Crystal  Space group  Functional  Remark  top zone-centre optical mode [1/cm]
orthorhombic BiErO$_3$ (bismuth erbium oxide)  No. 42  ML-r2SCANh  without LO-TO splitting  613